Machine-learning estimates, not calculations

A boron atom occupying a silicon site next to zirconium replacing a silicon atom in β-Si3N4 was studied in ML-estimated HSE06 (remark: shallow levels aren't counted), where its transition level for -2/-3 relative to the VBM equals 5.59 eV.
Within ML-predicted HSE06, Bi on C's site next to interstitial H in diamond (remark: shallow levels aren't counted) is found to have a E(0/-1) − E_VBM of 5.01 eV.